ML-r2SCAN meta-GGA predicts that orthorhombic RhAuZnIn (No. 47) has a minimum plasma frequency of 5.25 eV.

ML-r2SCAN meta-GGA predicts that monoclinic La$_5$Mn$_5$Al$_3$Ga$_6$ (No. 12) has a minimum plasma frequency of 1.35 eV.

ML-r2SCAN meta-GGA gives tetragonal Y$_5$Zr$_2$Cu$_2$Sn$_5$Ge$_2$P (No. 129) a minimum plasma frequency of 1.83 eV.

ML-r2SCAN meta-GGA gives VWZnC (P63mc) a minimum plasma frequency of 2.75 eV.

ML-r2SCAN meta-GGA gives TlBi2F11 (Ibam) a minimum plasma frequency of 0.58 eV.

ML-r2SCAN meta-GGA gives orthorhombic Sc$_2$Pt$_3$Si$_5$ (No. 36) a minimum plasma frequency of 1.17 eV.

ML-r2SCAN meta-GGA gives tetragonal Sc$_2$PtAl (No. 123) a minimum plasma frequency of 3.69 eV.

ML-r2SCAN meta-GGA gives tetragonal Nb$_5$S$_4$ (No. 87) a minimum plasma frequency of 2.53 eV.

ML-r2SCAN meta-GGA predicts that monoclinic Ba$_6$AgAu$_2$N (No. 14) has a minimum plasma frequency of 1.22 eV.

ML-r2SCAN meta-GGA predicts that Nb2V3Ge (P63/mmc) has a minimum plasma frequency of 3.10 eV.

ML-r2SCAN+rVV10 gives Y8P3N3O (R-3m) a minimum plasma frequency of 2.59 eV.

ML-r2SCAN meta-GGA gives monoclinic Y$_2$Al$_2$Ga (No. 15) a minimum plasma frequency of 2.58 eV.

ML-r2SCAN meta-GGA predicts that orthorhombic FePt$_8$Sn$_2$ (No. 71) has a minimum plasma frequency of 2.75 eV.

ML-r2SCAN meta-GGA predicts that Y6FeSi2 (P-62m) has a minimum plasma frequency of 1.15 eV.

ML-r2SCAN meta-GGA predicts that Si2NiBMo4 (Pnma) has a minimum plasma frequency of 2.32 eV.

ML-r2SCAN+rVV10 predicts that monoclinic Ba$_6$NiPt$_2$ (No. 12) has a minimum plasma frequency of 2.11 eV.